Surrogate-model predictions for possibly hypothetical materials (not first-principles results).

ML-r2SCAN+D3 gives amorphous Ge22Sb7Se71 (remark: a learned potential made the glass) an estimated gap without tail states of 1.71 eV. ML-HSE06 gives amorphous Si85Sr15 oxynitride with 40% N (remark: a learned potential made the glass) an estimated gap with tail states of 4.28 eV.